Within ML-r2SCAN, a-Al-Zr-Ti-O (cation ratio Al:Zr:Ti = 55:40:5) (remark: a learned potential made the glass) is found to have a static dielectric constant of 15.2.

a-Hf35.2Mg3.5O36.2N25.1 was studied in ML-r2SCAN (remark: a learned potential made the glass), where its static dielectric constant equals 23.4.

Within ML-r2SCAN, a-La-Sn-Ga-Al-O (cation ratio La:Sn:Ga:Al = 69:14:12:5) (remark: a learned potential made the glass) is found to have a static dielectric constant of 21.9.

Within ML-r2SCAN, amorphous Si46Ge34Ni20 oxide (remark: a learned potential made the glass) is found to have a static dielectric constant of 5.35.

Within ML-r2SCAN, a-Mg-In-Al-Sn-O (cation ratio Mg:In:Al:Sn = 40:38:15:7) (remark: a learned potential made the glass) is found to have a static dielectric constant of 12.8.

Within ML-r2SCAN, amorphous C64Au23Ga13 at 2.455 g/cm³ (remark: a learned potential made the glass) is found to have a static dielectric constant of 15.4.

a-Si23.9B16.6O32.7N26.7 was studied in ML-r2SCAN (remark: a learned potential made the glass), where its static dielectric constant equals 5.04.

Within ML-r2SCAN, a-S-Sb-W (33 at.% Sb and 5 at.% W, balance S) (remark: a learned potential made the glass) is found to have a static dielectric constant of 18.5.

amorphous Ta49Zr34Te17 oxide was studied in ML-r2SCAN (remark: a learned potential made the glass), where its static dielectric constant equals 19.6.

Within ML-r2SCAN, a-Hf-Al-Nb-Si-O (cation ratio Hf:Al:Nb:Si = 66:13:11:10) (remark: a learned potential made the glass) is found to have a static dielectric constant of 16.3.

amorphous Te82Nb12Bi6 oxide was studied in ML-r2SCAN (remark: a learned potential made the glass), where its static dielectric constant equals 25.6.

Within ML-r2SCAN, a-Ta-In-O (cation ratio Ta:In = 51:49) (remark: a learned potential made the glass) is found to have a static dielectric constant of 17.8.

a-Si:H (28 at.% H, density 1.960 g/cm³) was studied in ML-r2SCAN (remark: a learned potential made the glass), where its static dielectric constant equals 11.6.

Within ML-r2SCAN, amorphous Sb42Zn26Ga17Sn15 oxide (remark: a learned potential made the glass) is found to have a static dielectric constant of 14.1.

a-Zr-Zn-Al-Y-O (cation ratio Zr:Zn:Al:Y = 54:18:15:13) was studied in ML-r2SCAN (remark: a learned potential made the glass), where its static dielectric constant equals 19.7.

amorphous Lu53Si39P8 oxide was studied in ML-r2SCAN (remark: a learned potential made the glass), where its static dielectric constant equals 9.4.

a-Ti-Hf-Ga-O (cation ratio Ti:Hf:Ga = 58:38:4) was studied in ML-r2SCAN (remark: a learned potential made the glass), where its static dielectric constant equals 24.2.

a-Hf-Y-Al-La-O (cation ratio Hf:Y:Al:La = 54:22:14:10) was studied in ML-r2SCAN (remark: a learned potential made the glass), where its static dielectric constant equals 18.6.

amorphous Al65B18Ca17 oxide was studied in ML-r2SCAN (remark: a learned potential made the glass), where its static dielectric constant equals 8.1.

amorphous Al70Y30 oxide was studied in ML-r2SCAN (remark: a learned potential made the glass), where its static dielectric constant equals 11.5.

Within ML-r2SCAN, a-Hf-Pb-O (cation ratio Hf:Pb = 76:24) (remark: a learned potential made the glass) is found to have a static dielectric constant of 20.5.

Within ML-r2SCAN, a-Al-Si-Ba-O (cation ratio Al:Si:Ba = 71:22:7) (remark: a learned potential made the glass) is found to have a static dielectric constant of 7.8.

Within ML-r2SCAN, a-(Ga0.71Bi0.29)2O3 (remark: a learned potential made the glass) is found to have a static dielectric constant of 15.6.

Within ML-r2SCAN, a-Nb-Ti-Ba-Ta-O (cation ratio Nb:Ti:Ba:Ta = 52:31:10:7) (remark: a learned potential made the glass) is found to have a static dielectric constant of 24.6.